Surrogate-model predictions

Formula, Case, Theory, Remark, Position of the 0/-1 level above the VBM [eV]
monoclinic HfO2, Zr occupying one Hf site directly beside Re occupying one Hf site, surrogate HSE06, shallow levels aren't counted, 4.83